Surrogate-model predictions

HfO2 (hafnia) in Pca21, pair made of cadmium on the hafnium site and nitrogen on the oxygen site
functional: ML-HSE06
remark: shallow levels aren't counted
(−1/−2) charge transition level above the VBM: 2.46 eV

wurtzite aluminum nitride, pair made of boron on the aluminum site and manganese on the aluminum site
functional: ML-HSE06
remark: shallow levels aren't counted
(0/−1) charge transition level above the VBM: 2.35 eV